Surrogate-model predictions

Task: estimate the ML-predicted r2SCAN+rVV10 result for P3̄1m Li₂ZrF₆(101̄1) with a P6₃/mmc V₂AlC(0001) overlayer (remark: this method failed a lab check: work of separation).
Answer: work of separation 0.54 J m-2

Q: What does ML-predicted r2SCAN+rVV10 give for P6/mmm ThIr5(10-10) on P63/mmc Ru(10-10)?
A: The work of separation is 5.76 J m-2.

Task: estimate the ML-predicted r2SCAN+rVV10 result for I4̄2m Cu₂WS₄(001) with a Fm3̄m CoSi₂(110) overlayer (remark: this method failed a lab check: work of separation).
Answer: work of separation 0.55 J m-2

Task: estimate the ML-predicted r2SCAN+rVV10 result for an Ir(001) coating on Nb₂C(0001) (remark: this method has passed no lab check, and failed one on pairs that react).
Answer: work of separation 6.98 J m-2

Task: estimate the ML-predicted r2SCAN+rVV10 result for Fm-3m BaF2(111) on Fm-3m ScN(100).
Answer: work of separation 0.53 J m-2

Q: What does ML-predicted r2SCAN+rVV10 give for F4̄3m AlSb(100) with a Pbcn FeAl₃Si₂(100) overlayer (remark: this method failed a lab check: work of separation)?
A: The work of separation is 1.41 J m-2.

Q: What does ML-predicted r2SCAN+rVV10 give for R3̄c LaCuO₃(011̄2) with a P6₃/mmc Hf(0001) overlayer?
A: The work of separation is 8.95 J m-2.

Q: What does ML-predicted r2SCAN+rVV10 give for a Re(0001) coating on β-gallia-structured Ga₂O₃(100) (remark: this method failed a lab check: a work of adhesion's change between two substrates)?
A: The work of separation is 1.1 J m-2.

Task: estimate the ML-predicted r2SCAN+rVV10 result for P63/mmc Cd(10-10) on I41md TaAs(103).
Answer: work of separation 1.16 J m-2

Task: estimate the ML-predicted r2SCAN+rVV10 result for P2₁/c HfO₂(101̄) with an I4₁/amd Mo₂N(100) overlayer (remark: this method failed a lab check: work of separation).
Answer: work of separation 1.52 J m-2

Q: What does ML-predicted r2SCAN+rVV10 give for P42/mnm MnO2(101) on Pnnm OsSb2(010)?
A: The work of separation is 1.32 J m-2.

Task: estimate the ML-predicted r2SCAN+rVV10 result for P4₂/mnm MgSb₂O₆(001) with a R3̄m PtTe(0001) overlayer (remark: this method failed a lab check: work of separation).
Answer: work of separation 0.53 J m-2

Q: What does ML-predicted r2SCAN+rVV10 give for F4̄3m AlAs(100) with a Fm3̄m Al(111) overlayer (remark: this method failed a lab check: work of separation)?
A: The work of separation is 1.23 J m-2.

Task: estimate the ML-predicted r2SCAN+rVV10 result for P6₃/mmc K₃Sb(101̄0) with a Pbcn Mo₂C(101) overlayer (remark: this method failed a lab check: work of separation).
Answer: work of separation 1.19 J m-2

Task: estimate the ML-predicted r2SCAN+rVV10 result for P6/mmm NbB2(11-20) on Im-3m Fe(110).
Answer: work of separation 4.39 J m-2

Task: estimate the ML-predicted r2SCAN+rVV10 result for Fm3̄m Ar(110) with a Fm3̄m PbSe(111) overlayer.
Answer: work of separation 0.14 J m-2

Task: estimate the ML-predicted r2SCAN+rVV10 result for Pm-3m TbZn(111) on Fm-3m PrH2(111).
Answer: work of separation 1.86 J m-2

Q: What does ML-predicted r2SCAN+rVV10 give for Aea2 Si₂CN₄(100) with an Im3̄m Ta(100) overlayer (remark: this method failed a lab check: work of separation)?
A: The work of separation is 2.74 J m-2.

Q: What does ML-predicted r2SCAN+rVV10 give for Pnma Ni2Si(001) on I41md NbP(103)?
A: The work of separation is 3.07 J m-2.

Task: estimate the ML-predicted r2SCAN+rVV10 result for Rh(001) on LaGaO3(100) (orthorhombic perovskite structure) (remark: this method failed a lab check: a work of adhesion's change between two substrates).
Answer: work of separation 1.92 J m-2

Q: What does ML-predicted r2SCAN+rVV10 give for I4̄3d Sc₄C₃(100) with a Pm3̄n Mo₃Ge(100) overlayer (remark: this method failed a lab check: work of separation)?
A: The work of separation is 3.74 J m-2.

Q: What does ML-predicted r2SCAN+rVV10 give for P6₃/mmc Mo₂GaC(0001) with an I4̄2m V₃S(100) overlayer?
A: The work of separation is 4.41 J m-2.

Q: What does ML-predicted r2SCAN+rVV10 give for P3̄m1 AgScSe₂(101̄2) with a Fm3̄m Fe₃Si(100) overlayer (remark: this method failed a lab check: work of separation)?
A: The work of separation is 1.99 J m-2.

Q: What does ML-predicted r2SCAN+rVV10 give for P6̄m2 MoP(101̄0) with a Pm3̄m TmIn₃(100) overlayer?
A: The work of separation is 2.56 J m-2.

Task: estimate the ML-predicted r2SCAN+rVV10 result for Cmcm Sr₃Sn₂O₇(100) with a R3̄m LaCuO₂(011̄2) overlayer.
Answer: work of separation 0.83 J m-2

Task: estimate the ML-predicted r2SCAN+rVV10 result for Cmcm InPO4(011) on F-43m CuCl(100).
Answer: work of separation 0.94 J m-2

Q: What does ML-predicted r2SCAN+rVV10 give for Pm3̄m VIr₃(100) with an Im3̄m Fe(100) overlayer?
A: The work of separation is 5.39 J m-2.

Q: What does ML-predicted r2SCAN+rVV10 give for Cmcm La₃TaO₇(110) with an I4̄2m Ag₂BaGeS₄(100) overlayer?
A: The work of separation is 0.97 J m-2.

Q: What does ML-predicted r2SCAN+rVV10 give for Fm-3m Rh(110) on P-3m1 Co2AlSi2(0001)?
A: The work of separation is 4.85 J m-2.

Task: estimate the ML-predicted r2SCAN+rVV10 result for P2₁3 CoSi(110) with an I4̄3m Pd₁₆S₇(110) overlayer.
Answer: work of separation 3.35 J m-2

Task: estimate the ML-predicted r2SCAN+rVV10 result for Pnnm PtO₂(100) with a P4̄3m Cu₃TaS₄(110) overlayer.
Answer: work of separation 1.73 J m-2

Q: What does ML-predicted r2SCAN+rVV10 give for Ru(0001) on NiSi(111) (MnP structure) (remark: this method has passed no lab check, and failed one on pairs that react)?
A: The work of separation is 4.68 J m-2.